Estimated by a model fitted to DFT

compound  functional  remark  W_sep [J/m2]
Pt(001) in contact with Ta2Si(101) (CuAl2 structure)  ML-r²SCAN+rVV10  this method has passed no lab check, and failed one on pairs that react  5.34
I4/mmm In(001) on Fd-3m MgCu2(100)  ML-r²SCAN+rVV10  -  2.1
C15 PrPt2(100) on an orthorhombic RuB2(001) substrate  ML-r²SCAN+rVV10  -  3.31
P-6m2 MoC(11-20) on R-3m RbHoSe2(10-14)  ML-r²SCAN+rVV10  this method failed a lab check: work of separation  1.11
rhombohedral Y2C(0001) on an orthorhombic ScGe(010) substrate  ML-r²SCAN+rVV10  -  1.64
cubic ZrB12(100) on a B1 KF(100) substrate  ML-r²SCAN+rVV10  this method failed a lab check: work of separation  0.7
trigonal Ti2O(10-10) on a hexagonal Be(0001) substrate  ML-r²SCAN+rVV10  -  3.94
cubic TiC(100) on a cubic AgSbF6(100) substrate  ML-r²SCAN+rVV10  this method failed a lab check: work of separation  1.58
Fm-3m CdO(100) on P2/c GdTaO4(001)  ML-r²SCAN+rVV10  -  1.06
P63/mmc Hf2S(0001) on P63/mmc Dy(0001)  ML-r²SCAN+rVV10  -  3.18
cubic V3Ge(100) on a tetragonal LuVO4(110) substrate  ML-r²SCAN+rVV10  this method failed a lab check: work of separation  2
3C-Ag(110) on a cubic BaSnO3(100) substrate  ML-r²SCAN+rVV10  this method failed a lab check: work of separation  1.35
body-centered cubic Ta(110) on an orthorhombic NiGe(011) substrate  ML-r²SCAN+rVV10  -  3.7
tetragonal Zr2Si(001) on an orthorhombic PtO2(110) substrate  ML-r²SCAN+rVV10  this method failed a lab check: work of separation  6.64
cubic HoTl(111) on a tetragonal Hf2Ge(112) substrate  ML-r²SCAN+rVV10  -  3.02
cubic RuAl(100) on a tetragonal Hf2Ge(101) substrate  ML-r²SCAN+rVV10  -  4.92
tetragonal GeO2(100) on a rhombohedral Ca2PI(10-14) substrate  ML-r²SCAN+rVV10  -  1.04
orthorhombic WTe2(001) on a rhombohedral RbLuSe2(0001) substrate  ML-r²SCAN+rVV10  this method failed a lab check: work of separation  0.31
anticotunnite Cs2S(100) on a tetragonal WO3(001) substrate  ML-r²SCAN+rVV10  -  0.68
Au(111) in contact with Y2SiO5(001) (X2 oxyorthosilicate structure)  ML-r²SCAN+rVV10  this method failed a lab check: a work of adhesion's change between two substrates  0.78
Rh(001) on LiCl(110) (rock salt structure)  ML-r²SCAN+rVV10  this method failed a lab check: a work of adhesion's change between two substrates  0.77
pyrite-type PdAs2(100) on a cubic ScAl3(100) substrate  ML-r²SCAN+rVV10  -  2.21
orthorhombic Nb3B4(001) on a zircon GdVO4(110) substrate  ML-r²SCAN+rVV10  this method failed a lab check: work of separation  2.07
hexagonal ZrB2(10-11) on a cubic La2O3(110) substrate  ML-r²SCAN+rVV10  this method failed a lab check: work of separation  1.3
rhombohedral BaTiO3(11-20) on a cubic TiCoSb(100) substrate  ML-r²SCAN+rVV10  -  1.48
Fm-3m Al(110) on P-3m1 HfS2(0001)  ML-r²SCAN+rVV10  this method failed a lab check: work of separation  0.57
full-Heusler Co2MnSn(100) on a tetragonal AgLaOS(102) substrate  ML-r²SCAN+rVV10  this method failed a lab check: work of separation  2.2
hexagonal TaB2(10-11) on a cubic AlAs(110) substrate  ML-r²SCAN+rVV10  this method failed a lab check: work of separation  1.43
trigonal SiTe2(0001) on a hexagonal Hf(10-10) substrate  ML-r²SCAN+rVV10  -  2.82
orthorhombic Sn2S3(001) on a hexagonal MgTe(10-10) substrate  ML-r²SCAN+rVV10  -  0.27
cubic HfN(100) on a tetragonal Cr5B3(112) substrate  ML-r²SCAN+rVV10  -  3.85
orthorhombic BaZnF4(010) on a tetragonal BiOI(001) substrate  ML-r²SCAN+rVV10  -  0.18